Neural-network predictions for materials that may not exist (not simulated directly)

Calculations on La₄Ag₃Te (space group I4/mmm) with ML-r²SCAN yield a G-modulus of 16 GPa.
Calculations on interstitial S in La₂Er₂CoAuS₈ (space group P2₁/m) with ML-HSE06 (remark: further charges may be stable; 4f levels left out) yield a donor level (1+/0) above E_v of 0.4 eV.
Calculations on amorphous Al42Si29Sc29 oxynitride with 29% N with ML-r²SCAN (remark: a learned potential made the glass) yield a formation energy E_f of -2.6 eV atom⁻¹.
Calculations on monolayer BiOBr on Y(0001) with ML-r2SCAN+rVV10 yield an unrelaxed W_sep of 1.7 J/m2.
With ML-r²SCAN, we obtain for YTi₂O₅(110) (space group Cmc2₁) an ionization potential of 3.1 eV.
Calculations on Y₇Pb₂Se₃S₇ (space group P3̄) with ML-r2SCAN+rVV10 yield a G-modulus of 28 GPa.
Calculations on TiIn₁₅SbTe₂₁ (space group Pnma) with ML-r2SCAN+rVV10 yield a B_0 of 25 GPa.
With ML-r²SCAN, we obtain for a neutral Ge vacancy in LaZnGe (space group P6₃/mmc) (Ge-rich conditions) a formation enthalpy of 3.0 eV.